Estimated by a model fitted to DFT

| Crystal | Theory | Remark | Work of separation per unit area [J/m²] |
|---|---|---|---|
| F-43m GaSb(110) on P4/nmm BaZrN2(001) | ML-r2SCAN+rVV10 | - | 0.5 |
| Fd-3m LuRh2(110) on P6/mmm TaB2(10-11) | ML-r2SCAN+rVV10 | - | 3.8 |
| Imm2 Cu2SnTe3(010) on Cmce LaOS(201) | ML-r2SCAN+rVV10 | this method failed a lab check: work of separation | 0.5 |
| I4/mmm Mn2Au(001) on Pm-3m LaSn3(100) | ML-r2SCAN+rVV10 | - | 2.8 |
| P-3m1 MgBr2(0001) on R3m GeTe(11-20) | ML-r2SCAN+rVV10 | - | 0.2 |
| Fm-3m NdSb(100) on Pm-3m YbIn(111) | ML-r2SCAN+rVV10 | - | 1.3 |
| Fm-3m Au(111) on Cmcm HfGe2(010) | ML-r2SCAN+rVV10 | - | 2.6 |
| BaNbO3(110)/Sr2NI(10-14) stack | ML-r2SCAN+rVV10 | this method failed a lab check: work of separation | 0.7 |